Machine-learning estimates, not calculations

monoclinic HfO2, N_i interstitial beside a Re atom occupying a Hf site; ML-HSE06; binding energy of the pair in charge state 0: 0.94 eV